Estimates from a network trained on simulations for real and hypothetical materials (not first-principles results).

ML-HSE06 gives the Zn_Sc defect in cubic ScAuSn (space group F-43m, No. 216) (remark: further charges may be stable) a charge-state transition level (0/1-) referenced to the VBM of 0.00 eV.